Estimates for ideal, clean interfaces

{"formula": "hexagonal K₃P(0001) with a cubic YPt₃(100) overlayer", "xc": "ML-r²SCAN+rVV10", "remark": "this method failed a lab check: work of separation", "interfacial work of separation [J/m^2]": 1.1}
{"formula": "trigonal CaZn₂P₂(101̄1) with a hexagonal Ru(0001) overlayer", "xc": "ML-r²SCAN+rVV10", "remark": "this method failed a lab check: work of separation", "interfacial work of separation [J/m^2]": 2.3}
{"formula": "orthorhombic CrB(111) with a tetragonal MoB(001) overlayer", "xc": "ML-r²SCAN+rVV10", "interfacial work of separation [J/m^2]": 4.8}
{"formula": "Fm-3m Pd(100) on Pnma IrSi(011)", "xc": "ML-r²SCAN+rVV10", "interfacial work of separation [J/m^2]": 3.7}
{"formula": "cubic ZrMo₂(110) with a tetragonal TaRu(101) overlayer", "xc": "ML-r²SCAN+rVV10", "interfacial work of separation [J/m^2]": 4.9}
{"formula": "Cmcm ZrSi(010) on F-43m ZnSe(110)", "xc": "ML-r²SCAN+rVV10", "remark": "this method failed a lab check: work of separation", "interfacial work of separation [J/m^2]": 0.6}
{"formula": "Immm Ti3B4(001) on P63/mmc AuSn(10-11)", "xc": "ML-r²SCAN+rVV10", "interfacial work of separation [J/m^2]": 3}
{"formula": "interface between Al(001) and TiO2-terminated SrTiO₃(001)", "xc": "ML-r²SCAN+rVV10", "remark": "this method failed a lab check: a work of adhesion's change between two substrates", "interfacial work of separation [J/m^2]": 1.2}
{"formula": "cubic YSb(100) with a trigonal Ti₂O(0001) overlayer", "xc": "ML-r²SCAN+rVV10", "interfacial work of separation [J/m^2]": 2.3}
{"formula": "rhombohedral NaLuS₂(0001) with a MAX-phase V₂GaC(0001) overlayer", "xc": "ML-r²SCAN+rVV10", "remark": "this method failed a lab check: work of separation", "interfacial work of separation [J/m^2]": 0.6}
{"formula": "hexagonal Ti₂AlC(0001) with an α-Ga(111) overlayer", "xc": "ML-r²SCAN+rVV10", "interfacial work of separation [J/m^2]": 3.8}
{"formula": "cubic Na₂S(110) with an α-CaF₂(110) overlayer", "xc": "ML-r²SCAN+rVV10", "interfacial work of separation [J/m^2]": 0.6}
{"formula": "Be(0001) on TiO2(001) (anatase structure)", "xc": "ML-r²SCAN+rVV10", "remark": "this method failed a lab check: a work of adhesion's change between two substrates", "interfacial work of separation [J/m^2]": 1.3}
{"formula": "trigonal Ti₂O(011̄1) with an orthorhombic V₃B₄(110) overlayer", "xc": "ML-r²SCAN+rVV10", "interfacial work of separation [J/m^2]": 3.7}
{"formula": "tetragonal ZrAl₃(001) with a hexagonal close-packed Os(101̄0) overlayer", "xc": "ML-r²SCAN+rVV10", "interfacial work of separation [J/m^2]": 5}
{"formula": "Fm-3m CoSi2(111) on Pm-3m RuAl(111)", "xc": "ML-r²SCAN+rVV10", "interfacial work of separation [J/m^2]": 5}
{"formula": "interface between CoAl(110) and MoSi-terminated Mo₃Si(001)", "xc": "ML-r²SCAN+rVV10", "remark": "this method has passed no lab check, and failed one on pairs that react", "interfacial work of separation [J/m^2]": 4.1}
{"formula": "Im-3m Na(110) on Pm-3n Nb3Au(110)", "xc": "ML-r²SCAN+rVV10", "interfacial work of separation [J/m^2]": 1.4}
{"formula": "interface between Tl(0001) and TiAl-terminated Ti₃AlN(111)", "xc": "ML-r²SCAN+rVV10", "remark": "this method has passed no lab check, and failed one on pairs that react", "interfacial work of separation [J/m^2]": 1.8}
{"formula": "interface between Ti(0001) and Pt-terminated PtCoO₂(0001)", "xc": "ML-r²SCAN+rVV10", "remark": "this method has passed no lab check, and failed one on pairs that react", "interfacial work of separation [J/m^2]": 7.9}
{"formula": "Im-3m V(110) on I-42d CuInSe2(110)", "xc": "ML-r²SCAN+rVV10", "remark": "this method failed a lab check: work of separation", "interfacial work of separation [J/m^2]": 2.7}
{"formula": "tetragonal TiAl₃(101) with a CuAu-I-type MnPt(110) overlayer", "xc": "ML-r²SCAN+rVV10", "interfacial work of separation [J/m^2]": 3.6}
{"formula": "Pnma GdGaO3(001) on Cmc21 Sr2Nb2O7(010)", "xc": "ML-r²SCAN+rVV10", "interfacial work of separation [J/m^2]": 1.6}
{"formula": "interface between Pt(111) and WSi₂(001)", "xc": "ML-r²SCAN+rVV10", "remark": "this method has passed no lab check, and failed one on pairs that react", "interfacial work of separation [J/m^2]": 4.9}
{"formula": "cubic ZrO₂(110) with a cubic BaZrO₃(110) overlayer", "xc": "ML-r²SCAN+rVV10", "interfacial work of separation [J/m^2]": 1.7}
{"formula": "α-Co₂Si(001) with a cubic LaS(100) overlayer", "xc": "ML-r²SCAN+rVV10", "interfacial work of separation [J/m^2]": 2.3}
{"formula": "Fm-3m GeTe(100) on Fm-3m RbF(100)", "xc": "ML-r²SCAN+rVV10", "interfacial work of separation [J/m^2]": 0.2}
{"formula": "tetragonal Hf₅Te₄(100) with a tetragonal NbRu(101) overlayer", "xc": "ML-r²SCAN+rVV10", "interfacial work of separation [J/m^2]": 1.8}
{"formula": "rhombohedral Ni₃S₂(101̄1) with a tetragonal Mn₂Au(110) overlayer", "xc": "ML-r²SCAN+rVV10", "interfacial work of separation [J/m^2]": 1.9}
{"formula": "tetragonal MgF₂(100) with a cubic CoSi(110) overlayer", "xc": "ML-r²SCAN+rVV10", "remark": "this method failed a lab check: work of separation", "interfacial work of separation [J/m^2]": 0.3}
{"formula": "hexagonal Mg(0001) with a hexagonal Cr₂AlC(101̄0) overlayer", "xc": "ML-r²SCAN+rVV10", "interfacial work of separation [J/m^2]": 1.8}
{"formula": "NaCl-type KH(100) with an oP₁₀-CrB₄(101) overlayer", "xc": "ML-r²SCAN+rVV10", "remark": "this method failed a lab check: work of separation", "interfacial work of separation [J/m^2]": 0.9}